Predictions of a model fitted to DFT for possibly hypothetical materials.

[ML-r2SCAN] Sr8N4Se (F-43m): largest phonon band gap = 39 cm^-1
[ML-r2SCAN+rVV10] CdIn4As4Se (R3m): largest phonon band gap = 7 cm^-1
[ML-r2SCAN+rVV10] Ba2SiS4 (Pnma): largest phonon band gap = 149 cm^-1
[ML-r2SCAN] Mn3Al12Fe5CuPd3 (Pmm2): largest phonon band gap = 8 cm^-1
[ML-r2SCAN+U] MnSc2TiO6 (R3): largest phonon band gap = 15 cm^-1
[ML-r2SCAN+rVV10] Sc3BiTe2 (Immm): largest phonon band gap = 10 cm^-1
[ML-r2SCAN] HfIr3 (Pm-3m): largest phonon band gap = 0 cm^-1
[ML-r2SCAN+U] In2(OsO4)3 (Cm): largest phonon band gap = 186 cm^-1